ML estimates for real and hypothetical materials (not calculations)

Sr3Gd4O9 [P3]; ML-r2SCAN shifted to the HSE06 gap; n$_o$(589 nm) 1.94